Approximate values: calculated results with some random noise added.

The predicted binding energy Eb for neutral defects (energy released on pairing) for Cl incorporated on the O sublattice neighboring Sr incorporated on the Zr sublattice in monoclinic zirconia (P21/c) (remark: the host may rearrange around Sr_Zr(0)), using approximate HSE06, is about 4.40 eV.
The approximate r2SCAN with HSE06 band edges Schottky barrier Φp for TiNi2Ga/InGaP2(110) (remark: this method failed its lab check) is 1.4 eV.
The approximate HSE06 + SOC number for the conduction band offset Ec(Hg0.5625Mg0.4375Te) − Ec(CdTe) of CdTe/Hg0.5625Mg0.4375Te on CdTe(110) is about -0.23 eV.
In approximate r2SCAN, the unrelaxed work of separation associated with AlCo on ZrO2 (remark: a learned potential made the glass) is about 2.27 J/m².
Evaluating the ΔE_seg (GaN bulk → interface) for Sc_Al or Sc_Ga at the Al0.25Ga0.75N/GaN(0001) interface (2.85×10¹⁴/cm²) with approximate r2SCAN gives about -0.02 eV.
With the approximate HSE06 functional, the transition level ε(2+/0) measured from the VBM for Cl incorporated on the C sublattice neighboring N at an interstitial site in 4H-silicon carbide (P63mc) (remark: Cl_C–N_i(+2) is lower with its parts further apart) works out to about 1.25 eV.
Applied to substitutional Al on Ge or Si sites at the Si0.5Ge0.5/Ge(001) interface (1.55×10¹⁴/cm²) (remark: the alloy is an ordered stand-in), approximate r2SCAN gives the segregation energy relative to bulk germanium as about 0.05 eV.
